amorphous Ni92Zr8 oxynitride with 7% N / ML-r2SCAN with HSE06's shift (remark: a learned potential made the glass; this method failed a lab check) / estimated Tauc gap 3.7 eV
a-Se-As-Ag (10 at.% As and 4 at.% Ag, balance Se) / ML-r2SCAN with HSE06's shift (remark: a learned potential made the glass; this method failed a lab check) / estimated Tauc gap 1.2 eV
amorphous Sn70Zr18Cu12 oxide / ML-r2SCAN with HSE06's shift (remark: a learned potential made the glass; this method failed a lab check) / estimated Tauc gap 2.8 eV
amorphous Ge13Sb9As6Se72 / ML-r2SCAN with HSE06's shift (remark: a learned potential made the glass; this method failed a lab check) / estimated Tauc gap 1.6 eV
amorphous Te79Y15Si6 oxynitride with 47% N / ML-r2SCAN with HSE06's shift (remark: a learned potential made the glass; this method failed a lab check) / estimated Tauc gap 2.7 eV
amorphous silicon germanium niobium tin oxide (Ge/(Si+Ge+Nb+Sn) = 0.27, Nb/(Si+Ge+Nb+Sn) = 0.16, Sn/(Si+Ge+Nb+Sn) = 0.04) / ML-r2SCAN with HSE06's shift (remark: a learned potential made the glass; this method failed a lab check) / estimated Tauc gap 5.0 eV
amorphous hafnium tungsten oxide (Hf$_{0.94}$W$_{0.06}$O$_{2.06}$) / ML-r2SCAN with HSE06's shift (remark: a learned potential made the glass; this method failed a lab check) / estimated Tauc gap 4.5 eV
amorphous gallium silicon oxide (Si/(Ga+Si) = 0.44) / ML-r2SCAN with HSE06's shift (remark: a learned potential made the glass; this method failed a lab check) / estimated Tauc gap 4.3 eV
amorphous S21Te79 / ML-r2SCAN with HSE06's shift (remark: a learned potential made the glass; this method failed a lab check) / estimated Tauc gap 0.5 eV
a-GaHfScON (27.6 at.% Ga, 8.8 at.% Hf, 7.5 at.% Sc, 28.1 at.% O and 28.1 at.% N) / ML-r2SCAN with HSE06's shift (remark: a learned potential made the glass; this method failed a lab check) / estimated Tauc gap 3.2 eV
a-AlZrHfON (24.7 at.% Al, 13.8 at.% Zr, 3.3 at.% Hf, 32 at.% O and 26.2 at.% N) / ML-r2SCAN with HSE06's shift (remark: a learned potential made the glass; this method failed a lab check) / estimated Tauc gap 3.6 eV
amorphous P34Si31Zn26Au9 oxide / ML-r2SCAN with HSE06's shift (remark: a learned potential made the glass; this method failed a lab check) / estimated Tauc gap 4.9 eV
a-Te-Si (4 at.% Si, balance Te) / ML-r2SCAN with HSE06's shift (remark: a learned potential made the glass; this method failed a lab check) / estimated Tauc gap 0.5 eV
a-Ge-S-Se (29 at.% S and 24 at.% Se, balance Ge) / ML-r2SCAN with HSE06's shift (remark: a learned potential made the glass; this method failed a lab check) / estimated Tauc gap 1.0 eV
a-InBON (25.7 at.% In, 18.6 at.% B, 34.6 at.% O and 21.2 at.% N) / ML-r2SCAN with HSE06's shift (remark: a learned potential made the glass; this method failed a lab check) / estimated Tauc gap 2.6 eV
amorphous Ga17Te83 / ML-r2SCAN with HSE06's shift (remark: a learned potential made the glass; this method failed a lab check) / estimated Tauc gap 0.6 eV